Machine-learning estimates, not calculations

{"compound": "NaCl(100) (Fm3̄m)/CaSnO₃(001) (Pnma) interface", "method": "ML-estimated r2SCAN+rVV10", "work of separation [J/m²]": 0.53}
{"compound": "TaMoN(001) (P4/nmm)/InSb(100) (F4̄3m) interface", "method": "ML-estimated r2SCAN+rVV10", "remark": "this method failed a lab check: work of separation", "work of separation [J/m²]": 0.94}
{"compound": "Fd-3m TiW(111) [bcc (111)] on P-3m1 SrMg2As2(0001)", "method": "ML-estimated r2SCAN+rVV10", "remark": "this method failed a lab check: work of separation", "work of separation [J/m²]": 2.75}
{"compound": "P63/mmc Os(10-10) on Cmcm ZrGe2(021)", "method": "ML-estimated r2SCAN+rVV10", "work of separation [J/m²]": 3.96}
{"compound": "Ga(010)/SiO₂(101) (α-cristobalite type) interface", "method": "ML-estimated r2SCAN+rVV10", "remark": "this method failed a lab check: a work of adhesion's change between two substrates", "work of separation [J/m²]": 0.24}
{"compound": "Tl(101̄0) (P6₃/mmc)/LiPb(101̄1) (R3̄m) interface", "method": "ML-estimated r2SCAN+rVV10", "work of separation [J/m²]": 0.92}
{"compound": "Fm-3m PbTe(111) on Pnma BiCuS2(100)", "method": "ML-estimated r2SCAN+rVV10", "work of separation [J/m²]": 0.43}
{"compound": "Tl(0001)/lithiophosphate-type Li₃PO₄(010) interface", "method": "ML-estimated r2SCAN+rVV10", "remark": "this method failed a lab check: a work of adhesion's change between two substrates", "work of separation [J/m²]": 0.36}